Estimates, from a fitted model

# ML-estimated forbidden gap [electron volts]; ML-estimated average atomic volume [Å³]
Na$_2$As$_2$PbSe$_6$ = 1.54, 26.8
Sb2S2.18O0.82 = 1.89, 22.5
Ag$_{2.6}$Cu$_{0.4}$PS$_4$ = 2.33, 20.7
Si$_{0.9}$Ge$_{0.1}$O$_2$ = 7.74, 12.76
BaB$_2$Se$_{3.6}$S$_{0.4}$ = 2.74, 24.0
Al$_{0.78}$Sc$_{0.22}$N (aluminum scandium nitride) = 5.22, 10.99
CuSbPbS₂.₁Se₀.₉ = 1.09, 23.7
Ba$_{2.85}$CoO$_5$Sr$_{0.15}$ = 1.23, 17.10
CeAg₀.₈₅Li₀.₁₅ZnAs₂ = 0.65, 21.7
Ag$_{0.3}$Li$_{1.7}$CdGeS$_4$ = 2.94, 21.3
RbHgSb0.95Ge0.05Se3 = 1.69, 30.8
Al$_3$Ag$_3$GeSe$_8$ = 2.17, 24.1
Pr$_{0.2}$Ce$_{1.8}$O$_3$ (praseodymium cerium oxide) = 2.61, 16.23
Ca$_3$Sm$_2$PS$_5$Cl$_5$ = 3.10, 23.9
Na$_{0.54}$Zn$_{0.99}$Ge$_{0.28}$Cu$_{1.42}$Si$_{0.74}$Se$_4$ = 1.97, 22.3
Ce₃WBr₃O₆ = 2.58, 17.38